At the ML-r2SCAN+U+rVV10 shifted to the HSE06 gap level, Cu2AgTlCl8 (R-3, No. 148) shows a refractive index at 589 nm (E ⊥ c) of 2.36.
At the ML-r2SCAN shifted to the HSE06 gap level, Mg3Ti2O7 (I4/mmm) shows a refractive index at 589 nm (E ⊥ c) of 2.18.
At the ML-r2SCAN shifted to the HSE06 gap level, Li2NpCl6 (P42/mnm) shows a refractive index at 589 nm (E ⊥ c) of 1.80.
According to ML-r2SCAN+rVV10 shifted to the HSE06 gap, BaRb2C2O6 (P-3, No. 147) has a refractive index at 589 nm (E ⊥ c) of 1.63.
According to ML-r2SCAN+rVV10 shifted to the HSE06 gap, In2GaAg3Te6 (I-42d) has a refractive index at 589 nm (E ⊥ c) of 3.52.
According to ML-r2SCAN+rVV10 shifted to the HSE06 gap, Cs4CaSb2 (R-3m) has a refractive index at 589 nm (E ⊥ c) of 3.05.
According to ML-r2SCAN shifted to the HSE06 gap, NiFr3H5 (P4/mbm, No. 127) has a refractive index at 589 nm (E ⊥ c) of 1.93.
At the ML-r2SCAN shifted to the HSE06 gap level, PbZnSrF6 (P3, No. 143) shows a refractive index at 589 nm (E ⊥ c) of 1.68.